{"compound": "Sr17CrCo12PdN16", "space_group": "C2/m", "method": "ML-r2SCAN meta-GGA", "imaginary part of the dielectric function at 633 nm": 7.6}
{"compound": "Ga4Mg7Ti7Zn2", "space_group": "#156", "method": "ML-r2SCAN meta-GGA", "imaginary part of the dielectric function at 633 nm": 23.3}
{"compound": "P3SbSc4", "space_group": "#47", "method": "ML-r2SCAN+rVV10", "imaginary part of the dielectric function at 633 nm": 13.5}
{"compound": "BaCuIn3", "space_group": "I4mm", "method": "ML-r2SCAN meta-GGA", "imaginary part of the dielectric function at 633 nm": 16.5}
{"compound": "Au6Cu5Pd", "space_group": "#71", "method": "ML-r2SCAN meta-GGA", "imaginary part of the dielectric function at 633 nm": 10.4}
{"compound": "Hf2AlCr2Sn", "space_group": "Amm2", "method": "ML-r2SCAN meta-GGA", "imaginary part of the dielectric function at 633 nm": 22.0}
{"compound": "LuS3", "space_group": "#63", "method": "ML-r2SCAN+rVV10", "imaginary part of the dielectric function at 633 nm": 1.2}
{"compound": "AuGa2Ni", "space_group": "#12", "method": "ML-r2SCAN meta-GGA", "imaginary part of the dielectric function at 633 nm": 14.0}
{"compound": "Zn2IrIn8", "space_group": "P4/mmm", "method": "ML-r2SCAN meta-GGA", "imaginary part of the dielectric function at 633 nm": 24.4}
{"compound": "Zr5UIn5IrPd2", "space_group": "Pnma", "method": "ML-r2SCAN meta-GGA", "imaginary part of the dielectric function at 633 nm": 23.7}
{"compound": "B2LuPd2", "space_group": "#139", "method": "ML-r2SCAN meta-GGA", "imaginary part of the dielectric function at 633 nm": 14.9}
{"compound": "Ge3Hf8Ni", "space_group": "#123", "method": "ML-r2SCAN meta-GGA", "imaginary part of the dielectric function at 633 nm": 19.7}
{"compound": "HMg3Pd3Sr6", "space_group": "#111", "method": "ML-r2SCAN meta-GGA", "imaginary part of the dielectric function at 633 nm": 8.4}
{"compound": "Fe2TaZn", "space_group": "#123", "method": "ML-r2SCAN meta-GGA", "imaginary part of the dielectric function at 633 nm": 25.1}
{"compound": "Au8CuLaNi3", "space_group": "#189", "method": "ML-r2SCAN meta-GGA", "imaginary part of the dielectric function at 633 nm": 18.7}
{"compound": "NPd2Pt5", "space_group": "Fmmm", "method": "ML-r2SCAN meta-GGA", "imaginary part of the dielectric function at 633 nm": 20.6}
{"compound": "CaCeN8Sc4", "space_group": "#33", "method": "ML-r2SCAN+rVV10", "imaginary part of the dielectric function at 633 nm": 3.5}
{"compound": "B4La3Si", "space_group": "#47", "method": "ML-r2SCAN meta-GGA", "imaginary part of the dielectric function at 633 nm": 14.8}
{"compound": "La4Nb2S7SeZn", "space_group": "#46", "method": "ML-r2SCAN+rVV10", "imaginary part of the dielectric function at 633 nm": 6.2}
{"compound": "C8La2Lu2SiTa3", "space_group": "#12", "method": "ML-r2SCAN meta-GGA", "imaginary part of the dielectric function at 633 nm": 13.7}
{"compound": "Au2CuInPtSi4Sn", "space_group": "#2", "method": "ML-r2SCAN meta-GGA", "imaginary part of the dielectric function at 633 nm": 25.3}
{"compound": "Al3Au16Sc5Zn2Zr12", "space_group": "#174", "method": "ML-r2SCAN meta-GGA", "imaginary part of the dielectric function at 633 nm": 21.7}
{"compound": "C2Ta2ZnZr", "space_group": "#194", "method": "ML-r2SCAN meta-GGA", "imaginary part of the dielectric function at 633 nm": 19.9}
{"compound": "HoPd2Si2", "space_group": "#139", "method": "ML-r2SCAN meta-GGA", "imaginary part of the dielectric function at 633 nm": 11.6}